Estimated by a model fitted to DFT

film of TiSe(10-10) (P63/mmc) on NbRu(110) (P4/mmm) by ML-estimated r²SCAN+rVV10 -> interface separation energy 2.74 J/m2
film of Cu(111) (Fm-3m) on LaP(100) (Fm-3m) by ML-estimated r²SCAN+rVV10 (remark: this method failed a lab check: work of separation) -> interface separation energy 1.79 J/m2
P4/mbm YB4(100) on Cmcm YGe3(001) by ML-estimated r²SCAN+rVV10 -> interface separation energy 2.35 J/m2
Si-terminated Mo3Si(110) with a CuPd(110) overlayer by ML-estimated r²SCAN+rVV10 (remark: this method has passed no lab check, and failed one on pairs that react) -> work of interfacial separation per unit area 3.8 J/m2
film of WB2(0001) (P63/mmc) on PdCu3(111) (Pm-3m) by ML-estimated r²SCAN+rVV10 -> interface separation energy 4.37 J/m2
Pm-3m FeRh(100) on I4/mmm Bi2O2Te(103) by ML-estimated r²SCAN+rVV10 (remark: this method failed a lab check: work of separation) -> interface separation energy 2.18 J/m2
film of PdCu3(100) (Pm-3m) on Nb2GaC(0001) (P63/mmc) by ML-estimated r²SCAN+rVV10 -> interface separation energy 4.62 J/m2
I4/mmm Rb2HgO2(101) on Cmcm DyCl3(001) by ML-estimated r²SCAN+rVV10 -> interface separation energy 0.27 J/m2
R-3m Bi(0001) on Pm-3m TmMg(110) by ML-estimated r²SCAN+rVV10 -> interface separation energy 1.48 J/m2
P63/mmc Dy(10-10) on I4/mmm Gd2BiO2(001) by ML-estimated r²SCAN+rVV10 -> interface separation energy 2.57 J/m2
film of ZrSi(010) (Cmcm) on PdCu3(100) (Pm-3m) by ML-estimated r²SCAN+rVV10 -> interface separation energy 4.12 J/m2
film of IrGe4(10-11) (P3121) on FePt(001) (P4/mmm) by ML-estimated r²SCAN+rVV10 -> interface separation energy 3.91 J/m2
film of SrNbO3(100) (Pnma) on CuBSe2(101) (I-42d) by ML-estimated r²SCAN+rVV10 (remark: this method failed a lab check: work of separation) -> interface separation energy 1.42 J/m2
LiCl(110) with a Bi(0001) overlayer by ML-estimated r²SCAN+rVV10 (remark: this method failed a lab check: a work of adhesion's change between two substrates) -> work of interfacial separation per unit area 0.21 J/m2
film of CoPt(001) (P4/mmm) on Al2O3(100) (C2/m) by ML-estimated r²SCAN+rVV10 (remark: this method failed a lab check: work of separation) -> interface separation energy 0.68 J/m2
film of RbLuSe2(0001) (R-3m) on CuInSe2(110) (I-42d) by ML-estimated r²SCAN+rVV10 -> interface separation energy 0.28 J/m2
Pmn21 AgCu2PS4(010) on Fm-3m GeTe(111) by ML-estimated r²SCAN+rVV10 -> interface separation energy 0.43 J/m2
film of NbAs(103) (I41md) on In(110) (I4/mmm) by ML-estimated r²SCAN+rVV10 -> interface separation energy 1.32 J/m2
film of Ag(110) (Fm-3m) on Cs(100) (Im-3m) by ML-estimated r²SCAN+rVV10 -> interface separation energy 0.93 J/m2
film of Ti(10-10) (P63/mmc) on Ge4As2Te7(0001) (R-3m) by ML-estimated r²SCAN+rVV10 (remark: this method failed a lab check: work of separation) -> interface separation energy 3.04 J/m2
film of BeS(110) (F-43m) on Al2TiO5(010) (Cmcm) by ML-estimated r²SCAN+rVV10 -> interface separation energy 0.59 J/m2
P63mc GaN(0001)B on P63/mmc MoTe2(0001) by ML-estimated r²SCAN+rVV10 -> interface separation energy 0.52 J/m2
film of BaAg5(0001) (P6/mmm) on LaCu2(0001) (P6/mmm) by ML-estimated r²SCAN+rVV10 -> interface separation energy 2.08 J/m2
I-4 Cu2ZnSnS4(100) on P-31m BaSb2O6(10-12) by ML-estimated r²SCAN+rVV10 -> interface separation energy 1.09 J/m2
film of HfSi2(010) (Cmcm) on TmN(100) (Fm-3m) by ML-estimated r²SCAN+rVV10 (remark: this method failed a lab check: work of separation) -> interface separation energy 2.32 J/m2
film of TbN(100) (Fm-3m) on CdCN2(01-12) (R-3m) by ML-estimated r²SCAN+rVV10 -> interface separation energy 1.01 J/m2
film of SrSb2O6(11-20) (P-31m) on SrCaSn(100) (Pnma) by ML-estimated r²SCAN+rVV10 -> interface separation energy 2.08 J/m2
film of NbAs2(20-1) (C2/m) on Ti9Se2(010) (Pbam) by ML-estimated r²SCAN+rVV10 -> interface separation energy 2.44 J/m2
film of Ru2B3(10-10) (P63/mmc) on Y5Si3(10-10) (P63/mcm) by ML-estimated r²SCAN+rVV10 -> interface separation energy 3.85 J/m2
film of Cu(100) (Fm-3m) on RuTe2(110) (Pa-3) by ML-estimated r²SCAN+rVV10 (remark: this method failed a lab check: work of separation) -> interface separation energy 2.01 J/m2
film of Ba4Ta2O9(0001) (P63/m) on NiBr2(0001) (R-3m) by ML-estimated r²SCAN+rVV10 -> interface separation energy 0.31 J/m2
film of TiSi2(010) (Cmcm) on Nb5Te4(110) (I4/m) by ML-estimated r²SCAN+rVV10 -> interface separation energy 1.81 J/m2